film of Zr (0001) on TiB₂ (0001) / ML-r²SCAN+rVV10 (remark: this method failed a lab check) / interface separation energy 6.61 J m⁻²
film of ScGe (010) on SrO₂H₂ (0001) [P3̄m1] / ML-r²SCAN+rVV10 (remark: this method failed a lab check) / interface separation energy 0.80 J m⁻²
film of RuAl (110) on PtSi (011), fit 2 / ML-r²SCAN+rVV10 (remark: this method failed a lab check) / interface separation energy 3.34 J m⁻²
Pnnm CuSe2(101) on Cmcm Sr2Ta2O7(010) / ML-r²SCAN+rVV10 (remark: this method failed a lab check) / interface separation energy 0.40 J m⁻²
film of KNbO₃ (100) on InSb (110) / ML-r²SCAN+rVV10 (remark: this method failed a lab check) / interface separation energy 0.34 J m⁻²
film of CoAl (110) on HfSiO₄ (100) / ML-r²SCAN+rVV10 (remark: this method failed a lab check) / interface separation energy 1.10 J m⁻²
film of MoP (101̄1) on CaSb₂O₆ (101̄2) / ML-r²SCAN+rVV10 (remark: this method failed a lab check) / interface separation energy 1.92 J m⁻²
film of Nb₃Si₂ (110) on Na₃P (0001) / ML-r²SCAN+rVV10 (remark: this method failed a lab check) / interface separation energy 1.27 J m⁻²
film of TaP (001) on CoSi₂ (110), fit 3 / ML-r²SCAN+rVV10 (remark: this method failed a lab check) / interface separation energy 4.61 J m⁻²
film of Pt (100) on Ti₂Si (100) [Fd3̄m] / ML-r²SCAN+rVV10 (remark: this method failed a lab check) / interface separation energy 5.85 J m⁻²
film of hexagonal MoS₂ (0001) on Ga₂Se₃ (010) / ML-r²SCAN+rVV10 (remark: this method failed a lab check) / interface separation energy 0.23 J m⁻²
I41/amd TbVO4(100) on Pnma Ca2GeO4(101) / ML-r²SCAN+rVV10 (remark: this method failed a lab check) / interface separation energy 1.27 J m⁻²